Machine-learning estimates, not calculations

{"compound": "Fm-3m Co2MnGa(100) on Pnma CoB(210)", "method": "surrogate r²SCAN+rVV10", "separation work [J/m^2]": 4.91}
{"compound": "P4/mmm CoPt(100) on I-42d CuBSe2(101)", "method": "surrogate r²SCAN+rVV10", "remark": "this method failed a lab check: work of separation", "separation work [J/m^2]": 2.18}